Compound, Space group, Functional, Static k value
Ca2BN2H, Pnma, ML-r2SCAN, 10.5
rubidium cobalt oxide Rb8Co3O8, C2/m, ML-r2SCAN, 9.8
Sr4Sb2O9, P321, ML-r2SCAN, 12.0
NiS2O5, C2/c, ML-r²SCAN+rVV10 and HSE06, 5.84